* Al<sub>4</sub>InRh<sub>3</sub> in P4/mmm, No. 123: ML-DFT-r2SCAN opaque-surface solar absorptance α<sub>sol</sub> 39.4 %
* BaIn<sub>2</sub>Ir in R3m, No. 160: ML-DFT-r2SCAN opaque-surface solar absorptance α<sub>sol</sub> 44.2 %
* Sr4Zn2Si3W5 in C2221: ML-DFT-r2SCAN opaque-surface solar absorptance α<sub>sol</sub> 51.9 %
* C<sub>3</sub>CuTa<sub>4</sub> in P6<sub>3</sub>/mmc, No. 194: ML-DFT-r2SCAN opaque-surface solar absorptance α<sub>sol</sub> 42.3 %
* ordered K<sub>0.5</sub>Na<sub>0.5</sub>LaSi<sub>3</sub> in F-43m, No. 216: ML-DFT-r2SCAN opaque-surface solar absorptance α<sub>sol</sub> 47.8 %
* S3Ag3Au2 in P-62m: ML-DFT-r2SCAN opaque-surface solar absorptance α<sub>sol</sub> 68.0 %
* Ba2MgZn3 in P-3m1: ML-DFT-r2SCAN opaque-surface solar absorptance α<sub>sol</sub> 34.6 %
* Sc2WRh9 in P4/mmm: ML-DFT-r2SCAN opaque-surface solar absorptance α<sub>sol</sub> 32.3 %
* Ga2Zn5Ag in Cmcm: ML-DFT-r2SCAN opaque-surface solar absorptance α<sub>sol</sub> 19.3 %
* Mo<sub>9</sub>N<sub>4</sub>O<sub>19</sub>Pu<sub>5</sub>Y<sub>3</sub> in Immm, No. 71: ML-DFT-r2SCAN opaque-surface solar absorptance α<sub>sol</sub> 67.5 %
* Ti8OHf2 in C2/m: ML-DFT-r2SCAN opaque-surface solar absorptance α<sub>sol</sub> 41.5 %
* AlSi<sub>2</sub>Ta<sub>5</sub> in I4/mcm, No. 140: ML-DFT-r2SCAN opaque-surface solar absorptance α<sub>sol</sub> 44.1 %
* Cu<sub>2</sub>Mn<sub>4</sub>PtZn in P6<sub>3</sub>/mmc, No. 194: ML-DFT-r2SCAN opaque-surface solar absorptance α<sub>sol</sub> 41.3 %
* IrMg<sub>6</sub>Zn<sub>5</sub> in P2/m, No. 10: ML-DFT-r2SCAN opaque-surface solar absorptance α<sub>sol</sub> 22.2 %
* AuS<sub>4</sub>Te<sub>2</sub> in C2/m, No. 12: ML-DFT-r2SCAN opaque-surface solar absorptance α<sub>sol</sub> 57.7 %
* CaLaAl4Si4 in P4/mmm: ML-DFT-r2SCAN opaque-surface solar absorptance α<sub>sol</sub> 44.2 %
* DyHfHg<sub>2</sub> in Fm-3m, No. 225: ML-DFT-r2SCAN opaque-surface solar absorptance α<sub>sol</sub> 45.5 %
* AgCdMgTi in F-43m, No. 216: ML-DFT-r2SCAN opaque-surface solar absorptance α<sub>sol</sub> 46.9 %
* Pt2AuZn5 in I4/mmm: ML-DFT-r2SCAN opaque-surface solar absorptance α<sub>sol</sub> 23.0 %
* LaAu6Rh2 in P4/mmm: ML-DFT-r2SCAN opaque-surface solar absorptance α<sub>sol</sub> 39.4 %
* Ga<sub>5</sub>Pt<sub>3</sub> in Cmmm, No. 65: ML-DFT-r2SCAN opaque-surface solar absorptance α<sub>sol</sub> 36.6 %
* Ca<sub>4</sub>Ga<sub>4</sub>Ge<sub>8</sub>La<sub>3</sub>Nb in P1, No. 1: ML-DFT-r2SCAN opaque-surface solar absorptance α<sub>sol</sub> 51.4 %
* Ge<sub>4</sub>Ir<sub>3</sub>La<sub>2</sub>Y in P-4m2, No. 115: ML-DFT-r2SCAN opaque-surface solar absorptance α<sub>sol</sub> 45.7 %
* EuGa<sub>2</sub>Sn<sub>2</sub> in I4/mmm, No. 139: ML-DFT-r2SCAN opaque-surface solar absorptance α<sub>sol</sub> 37.5 %